Approximate values from a learned model for materials that may not exist (not first-principles results):

With ML-r²SCAN+rVV10, we obtain for the anatase-structured TiO₂ (101)–Cu (111) interface (remark: this method failed a lab check) an ideal work of separation (W_sep) of 0.79 J/m2.